These calculated values have been blurred a little, so none is exact

crystal	symmetry	system	theory	remark	result
Y2O3	Ia-3	interstitial W in charge state +6, bixbyite	approximate r2SCAN	In r2SCAN a form with the displaced host atom further from the guest, or the host further rearranged, lies up to 0.9 eV below the lowest compact form	kinetic barrier to long-range diffusion (in all three dimensions) 1.16 eV
zinc-blende ZnSe	-	0 state of mobile interstitial Ru, unpaired electrons: 2	approximate r2SCAN	-	diffusion barrier (in all three dimensions) 0.71 eV
Si3N4	-	H(i)^-1, β-phase	approximate r2SCAN	-	migration barrier (along [0 0 1]) 0.84 eV
YF3	Pnma	Zr_i [+2], orthorhombic, unpaired electrons: 2	approximate r2SCAN	If the spin changes on the way, to 0 unpaired electrons, the barrier in r2SCAN could be as low as 1.15 eV, or lower if opposite spins part; If the spin changes on the way, to 0 unpaired electrons, the barrier in HSE06 could be as low as 1.09 eV, or lower if opposite spins part	diffusion barrier (along [0 1 0]) 1 eV